A fitted model's guesses for materials that may not exist:

Crystal; Space group; System; Functional; Swap energy ΔE_swap for two nearby atoms [eV]
K4YDy3Te8; P4bm; Dy and Y on each other's sites, charge: 0; ML-r2SCAN+rVV10; -0.13
Ni₇CuSi₈; P1̄; single Ni ↔ Cu site swap, charge: 0; ML-DFT (r2SCAN); 0.11
PbS₃O₁₀; Pbcn; single S ↔ Pb site swap, charge: 0; ML-DFT (r2SCAN); 4.78
Hf₆C₄As; Cmcm; single As ↔ Hf site swap, charge: 0; ML-DFT (r2SCAN); 7.41